Al3GaP4 [P-43m, #215] | ML-r2SCAN+rVV10 | E-modulus: 131 GPa
TiNiIrGe [I-4m2] | ML-r²SCAN | E-modulus: 183 GPa
Pd4Ti2Pt [Fd-3m, #227] | ML-r2SCAN+rVV10 | E-modulus: 180 GPa
Ti4O5N2 [P1, #1] | ML-r²SCAN | E-modulus: 260 GPa